A fitted model's guesses for real and hypothetical materials (not simulated directly):

HfY on top of a-Al2O3, interfacial oxygen 2 nm⁻²; ML-DFT (r2SCAN) (remark: a learned potential made the glass; this method failed a lab check); effective work function (EWF) 3.37 eV
hexagonal Sr(0001) on cubic BaS(100); ML-r2SCAN+rVV10 (remark: this method failed a lab check); interfacial work of separation 0.50 J m⁻²